Predictions of a model fitted to DFT:

With ML-r2SCAN, we obtain for HfSc₂Y (space group P3m1) a D(E_F) of 0.98 per eV per atom.